Surrogate-model predictions

At the ML-estimated r²SCAN+rVV10 level, a Nb$_3$Sn (100)/LuN (100) stack (remark: this method failed a lab check: work of separation) shows an ideal work of separation of 2.1 J/m2.
According to ML-estimated r²SCAN+rVV10, a PtCoO$_2$ (01$\bar{1}$2)/TiC (100) stack has an ideal work of separation of 1.5 J/m2.
At the ML-estimated r²SCAN+rVV10 level, a TaIr$_3$ (111)/Ta (111) stack shows an ideal work of separation of 4.9 J/m2.
According to ML-estimated r²SCAN+rVV10, Im-3m Mo(111) on Pnma Ir2Si(100) has an ideal work of separation of 5.8 J/m2.
According to ML-estimated r²SCAN+rVV10, a Ti$_3$O (0001)/Au (110) stack has an ideal work of separation of 4.1 J/m2.
At the ML-estimated r²SCAN+rVV10 level, a fcc Co (100)/Th (111) stack shows an ideal work of separation of 4.1 J/m2.
According to ML-estimated r²SCAN+rVV10, a Rh$_2$O$_3$ (100)/CaZnF$_4$ (001) stack has an ideal work of separation of 1.7 J/m2.
According to ML-estimated r²SCAN+rVV10, a ZrB$_{12}$ (100)/LaBi (100) stack has an ideal work of separation of 1.7 J/m2.
According to ML-estimated r²SCAN+rVV10, an AuSn (10$\bar{1}$1)/PtSb (10$\bar{1}$1) stack has an ideal work of separation of 2.2 J/m2.
According to ML-estimated r²SCAN+rVV10, Pnma CoB(110) on Cmcm Pd3Te2(010) has an ideal work of separation of 2.7 J/m2.
According to ML-estimated r²SCAN+rVV10, an In (101)/NbP (001) stack has an ideal work of separation of 2.9 J/m2.
At the ML-estimated r²SCAN+rVV10 level, an In (110)/CuRhO$_2$ (01$\bar{1}$2) stack (remark: this method failed a lab check: work of separation) shows an ideal work of separation of 1.7 J/m2.
According to ML-estimated r²SCAN+rVV10, I4/mmm VNi3(001) on Pnma GeS(001) (remark: this method failed a lab check: work of separation) has an ideal work of separation of 2.3 J/m2.
At the ML-estimated r²SCAN+rVV10 level, a Ba$_3$V$_2$O$_8$ (0001)/MoSe$_2$ (0001) stack shows an ideal work of separation of 0.3 J/m2.
According to ML-estimated r²SCAN+rVV10, a V$_6$C$_5$ (0001)/Ti$_3$O (0001) stack has an ideal work of separation of 6.5 J/m2.
According to ML-estimated r²SCAN+rVV10, a ZrB$_{12}$ (111)/Na$_2$S (111) stack (remark: this method failed a lab check: work of separation) has an ideal work of separation of 0.7 J/m2.
At the ML-estimated r²SCAN+rVV10 level, a CoSi$_2$ (111)/BeO$_2$H$_2$ (001) stack (remark: this method failed a lab check: work of separation) shows an ideal work of separation of 0.5 J/m2.
At the ML-estimated r²SCAN+rVV10 level, a Ti$_2$O (01$\bar{1}$1)/ScB$_{12}$ (111) stack shows an ideal work of separation of 6.2 J/m2.
At the ML-estimated r²SCAN+rVV10 level, a SrRuO$_3$ (100)/KMgH$_3$ (110) stack (remark: this method failed a lab check: work of separation) shows an ideal work of separation of 2.9 J/m2.
At the ML-estimated r²SCAN+rVV10 level, a NaBr (100)/Ge (111) stack shows an ideal work of separation of 0.3 J/m2.
At the ML-estimated r²SCAN+rVV10 level, a ZrN (100)/TiRe (100) stack shows an ideal work of separation of 6.4 J/m2.
According to ML-estimated r²SCAN+rVV10, Pnma TiB(210) on Pmn21 Te2SO7(010) (remark: this method failed a lab check: work of separation) has an ideal work of separation of 0.9 J/m2.
According to ML-estimated r²SCAN+rVV10, a Pt (111)/In$_6$WO$_{12}$ (0001) stack (remark: this method failed a lab check: work of separation) has an ideal work of separation of 1.2 J/m2.
At the ML-estimated r²SCAN+rVV10 level, a Cu (111)/Ni$_2$Si (100) stack shows an ideal work of separation of 3.2 J/m2.